ML estimates for possibly hypothetical materials (not first-principles results):

We ran ML-r²SCAN on the (102) surface plane of SnLa2Sb2Te2Se (space group P4/nmm) and found that its specific surface energy is 0.4 J m-2. When amorphous silicon aluminum lanthanum oxide (Si0.68Al0.23La0.09O1.84) is calculated with ML-r²SCAN (remark: a learned potential made the glass), the predicted E_g including tail states is 4.4 eV. We ran ML-r²SCAN on SnAuCa (space group F-43m) and found that its resistivity ρ at 300 K is 22 μΩ cm. We ran ML-r2SCAN+rVV10 with HSE06 band edges on Nb_Te in CdCuInGeTe4 (space group I-4) (remark: further charges may be stable) and found that its (-1/0) acceptor level above the valence band is 0.3 eV.